Surrogate-model predictions

tetragonal TiSb$_2$(112)/zircon-type NbBO$_4$(100) interface / surrogate r²SCAN+rVV10 (remark: this method failed a lab check: work of separation) / work of separation: 1.61 J/m2
Immm Ti3B4(001) on Fd-3m Si(110) / surrogate r²SCAN+rVV10 (remark: this method failed a lab check: work of separation) / work of separation: 3.26 J/m2
tetragonal Ta$_2$Ni(110)/γ-Ni(111) interface / surrogate r²SCAN+rVV10 / work of separation: 5.36 J/m2
orthorhombic Ag$_2$SO$_4$(011)/cubic HgF$_2$(110) interface / surrogate r²SCAN+rVV10 / work of separation: 0.94 J/m2
orthorhombic PtGe$_2$(010)/tetragonal CoPt(101) interface / surrogate r²SCAN+rVV10 / work of separation: 2.71 J/m2
orthorhombic OsAs$_2$(010)/orthorhombic BaI$_2$(001) interface / surrogate r²SCAN+rVV10 / work of separation: 0.51 J/m2
face-centered cubic Pd(100)/CsCl-type YAg(111) interface / surrogate r²SCAN+rVV10 / work of separation: 3.88 J/m2
Pm-3m ScPt(110) on Ibam SiS2(100) / surrogate r²SCAN+rVV10 (remark: this method failed a lab check: work of separation) / work of separation: 0.47 J/m2
hexagonal PtSb(10$\bar{1}$1)/tetragonal HgCdTe$_2$(001) [zincblende (100)] interface / surrogate r²SCAN+rVV10 (remark: this method failed a lab check: work of separation) / work of separation: 0.87 J/m2
P-43n Ag3PO4(100) on P4/nmm SrHBr(001) / surrogate r²SCAN+rVV10 / work of separation: 0.77 J/m2
hexagonal Hf$_5$Ge$_3$(10$\bar{1}$1)/hexagonal Hf$_5$Si$_3$(10$\bar{1}$1) interface / surrogate r²SCAN+rVV10 / work of separation: 4.02 J/m2
hexagonal Zr(0001)/full-Heusler Co$_2$FeSi(100) interface / surrogate r²SCAN+rVV10 / work of separation: 4.37 J/m2
cubic YH$_2$(111)/cubic GeTe(111) interface / surrogate r²SCAN+rVV10 (remark: this method failed a lab check: work of separation) / work of separation: 0.99 J/m2
P6/mmm HfB2(0001) on F-43m ZnSe(110) / surrogate r²SCAN+rVV10 (remark: this method failed a lab check: work of separation) / work of separation: 2.64 J/m2
P21/m HfTe3(001) on Fm-3m Co2MnAl(100) / surrogate r²SCAN+rVV10 / work of separation: 1.81 J/m2
TiAl(101) on a GeO$_2$(100) (rutile structure) substrate / surrogate r²SCAN+rVV10 (remark: this method failed a lab check: a work of adhesion's change between two substrates) / work of separation: 3.54 J/m2
rhombohedral KPrO$_2$(10$\bar{1}$4)/orthorhombic perovskite GdGaO$_3$(001) interface / surrogate r²SCAN+rVV10 / work of separation: 1.1 J/m2
orthorhombic Rb$_2$PtS$_2$(011)/orthorhombic Cu$_3$AsS$_4$(010) interface / surrogate r²SCAN+rVV10 / work of separation: 0.41 J/m2
orthorhombic ZrSi(010)/tetragonal HfH$_2$(112) interface / surrogate r²SCAN+rVV10 / work of separation: 2.34 J/m2
cubic Rb$_2$PbCl$_6$(110)/rhombohedral SrZrN$_2$(10$\bar{1}$4) interface / surrogate r²SCAN+rVV10 / work of separation: 1.07 J/m2
tetragonal Ta$_2$B(001)/cubic ZnSe(110) interface / surrogate r²SCAN+rVV10 (remark: this method failed a lab check: work of separation) / work of separation: 2.31 J/m2
R-3c Ni3C(01-12) on P63/mmc Tc(0001) / surrogate r²SCAN+rVV10 / work of separation: 4.57 J/m2
D03-ordered Fe$_3$Al(110)/orthorhombic LaScO$_3$(001) interface / surrogate r²SCAN+rVV10 (remark: this method failed a lab check: work of separation) / work of separation: 1.81 J/m2
tetragonal Nb$_3$Si(110)/cubic TbHg(110) interface / surrogate r²SCAN+rVV10 / work of separation: 3.05 J/m2
P63/mmc Ti2AlC(0001) on Pm-3m FeRh(110) / surrogate r²SCAN+rVV10 / work of separation: 4.38 J/m2
P63/mmc NiSb(10-10) on Fm-3m Ni(111) / surrogate r²SCAN+rVV10 / work of separation: 2.36 J/m2
pyroxene-type BiGaO$_3$(100)/orthorhombic SrCO$_3$(101) interface / surrogate r²SCAN+rVV10 / work of separation: 0.96 J/m2
NiAs-type RhTe(10$\bar{1}$0)/tetragonal BiOBr(001) interface / surrogate r²SCAN+rVV10 (remark: this method failed a lab check: work of separation) / work of separation: 0.24 J/m2
cubic SrHg(100)/face-centered cubic Au(111) interface / surrogate r²SCAN+rVV10 / work of separation: 2.29 J/m2
Cu3Au-type HfIr$_3$(100)/tetragonal V$_3$B$_2$(201) interface / surrogate r²SCAN+rVV10 / work of separation: 5.99 J/m2
face-centered cubic Al(111)/tetragonal ZrSiSe(001) interface / surrogate r²SCAN+rVV10 / work of separation: 0.61 J/m2
monoclinic Ni$_3$Sn$_4$(100)/trigonal SnS$_2$(0001) interface / surrogate r²SCAN+rVV10 (remark: this method failed a lab check: work of separation) / work of separation: 1.28 J/m2